crystal, space group, theory, result
LaGaO3, R-3c, ML-r2SCAN, electronic permittivity by r2SCAN 4.6
rhombohedral lithium neodymium bromide Li3Nd2Br9, "R-3c, rhombohedral", ML-HSE06, electronic permittivity 3.4
orthorhombic tantalum palladium selenide Ta2Pd3Se8, "Pnna, orthorhombic", ML-r2SCAN, electronic permittivity 12
rhombohedral Au5Co18Cs24In15K2Te4, "R-3c, rhombohedral", ML-r2SCAN, electronic permittivity by r2SCAN 7.7
monoclinic potassium aluminum selenide K3AlSe3, "P21/c, monoclinic", ML-r2SCAN and r2SCAN+rVV10, electronic permittivity 3.6
SrCN2, R-3m, ML-r2SCAN, electronic permittivity 3.0
LiScCe2O6, R-3, ML-PBE0, electronic permittivity 4.6
triclinic BaCs4H12Pd4Sr3, "P-1, triclinic", ML-r2SCAN, electronic permittivity 4.8
orthorhombic B2MgMnO6V, "Pnn2, orthorhombic", ML-HSE06, electronic permittivity 3.3
rhombohedral CsO9P3Zn, "R3, rhombohedral", ML-r2SCAN, electronic permittivity 2.5
tetragonal Br14HgK2TeTl2, "P-4, tetragonal", ML-HSE06, electronic permittivity 4.2
triclinic C22H16N2O14, "P-1, triclinic", ML-r2SCAN, electronic permittivity by r2SCAN 3.0